Formula  Space group  Case  Functional  Remark  Result
amorphous Sn66Zn20Si14 oxide  -  -  ML-r2SCAN+rVV10  a learned potential made the glass  formation energy -1.88 eV/atom
tellurium-sulfur glass (21 at.% Te and 79 at.% S)  -  -  ML-r2SCAN+D3  a learned potential made the glass  formation energy 0.08 eV/atom
bcc wolfram  -  isolated Co solute atom  ML-DFT (r2SCAN)  -  heat of solution from its element 1.19 eV
TaCoTe₂ (2L)  -  -  ML-r2SCAN+rVV10  this method failed a lab check  work of separation 0.372 J/m²
ordered ZnTe₀.₂S₀.₈  I4, #79  (1 0 0) surface plane, from the bulk band edges  ML-r2SCAN+rVV10  -  ionization potential 5.68 eV
Y₃Sc(OH)₁₂  Pm, #6  neutral vacant Sc site, Sc-rich  ML-DFT (r2SCAN)  -  formation energy 12.86 eV
amorphous La44Al34Zn22 oxide  -  -  ML-r2SCAN+rVV10  a learned potential made the glass  formation energy -3.17 eV/atom
Be solute in Al at 400 K  -  -  ML-DFT (r2SCAN)  -  free energy of segregation to grain boundaries -0.39 eV
tetragonal SnO(001)/tetragonal Li₂CN₂(101) interface  -  -  ML-r2SCAN+rVV10 with HSE06 band edges  -  valence offset (film less substrate) 1.03 eV
amorphous In39Ga31Al19Zn11 oxide  -  -  ML-DFT (r2SCAN)  a learned potential made the glass  static dielectric constant 12.9
WTi₃(PO₄)₆  R3, #146  -  ML-DFT (r2SCAN)  -  electron effective mass 15.4 m_e
Na₃Tm₂InSe₆  C2/m, #12  Mg incorporated on the Tm sublattice, growth conditions giving the lowest defect formation energy  ML-r2SCAN+rVV10 with HSE06 band edges  further charges may be stable  formation energy with Fermi level in mid gap -0.10 eV
Sc₃NiZn₂  P4/mmm, #123  -  ML-DFT (r2SCAN)  -  estimated band gap 0.00 eV
Ge₂ON₂  Cmc2₁, #36  (1 3 0) surface plane, from the bulk band edges  ML-DFT (r2SCAN)  -  ionization potential 7.87 eV
ZrZn3  Pmmn  -  ML-DFT (r2SCAN)  -  formation energy -0.29 eV/atom
junction between AlGaSb (12.5% Al) and Al₀.₈₇₅Ga₀.₁₂₅As₀.₀₆₂₅Sb₀.₉₃₇₅ (substrate: GaSb(001))  -  -  ML-HSE06 with spin–orbit coupling  this method failed a lab check  electron barrier from the first layer into the second 0.36 eV
Rb₃In₆Ni₄  I23, #197  (1 1 1) surface plane  ML-DFT (PBEsol)  -  work function 2.73 eV
Cu₁₂ReSi₂GeW₈  P4/nmm, #129  -  ML-DFT (r2SCAN)  -  shear modulus 101 GPa
NaLiGe₂F₆  C2/c, #15  -  ML-DFT (r2SCAN)  -  formation energy -2.56 eV/atom
glassy nickel-zirconium-tungsten (62 at.% Ni, 20 at.% Zr and 18 at.% W)  -  -  ML-DFT (r2SCAN)  a learned potential made the glass; the modulus is about 15% above a fully relaxed glass's  Young's modulus 131 GPa
Na₂Ni₃Ge₄  P3̄m1, #164  neutral vacant Ge site, Ge-rich  ML-DFT (r2SCAN)  -  formation energy 1.24 eV
Li4Mn3Cl3As2O16  C2/c  -  ML-HSE06, on the structure from r2SCAN+U  -  electronic permittivity 3.23
C₆H₆N₁₀O₁₀  P2₁/c, #14  -  ML-r2SCAN+rVV10  -  formation energy -0.13 eV/atom
La5Rh6In11  Cmmm  -  ML-DFT (r2SCAN)  -  estimated band gap 0.00 eV